SrTiOsO6 [C2]
functional: ML-r²SCAN
conduction-band effective mass: 9 m0

tetragonal YAgS₂ [I4₁md]
functional: ML-r²SCAN
conduction-band effective mass: 0.3 m0

monoclinic ordered FrK₁.₅Na₀.₅Cl₃ [C2/m]
functional: ML-r2SCAN+rVV10
conduction-band effective mass: 0.4 m0

monoclinic K₂Cd₂Te₂Se [C2/m]
functional: ML-r2SCAN+rVV10
conduction-band effective mass: 0.25 m0

triclinic ScCrAgSbTe₃ [P1̄]
functional: ML-r²SCAN
conduction-band effective mass: 1.0 m0

monoclinic ordered Cs₁.₅K₀.₅Li₂TcO₄ [C2/m]
functional: ML-r²SCAN
conduction-band effective mass: 16 m0

CsNa2Mg2H7 [I4/mmm]
functional: ML-r2SCAN+rVV10
conduction-band effective mass: 0.5 m0

rhombohedral Ca₂Hf₇O₁₆ [R3̄]
functional: ML-r²SCAN
conduction-band effective mass: 4 m0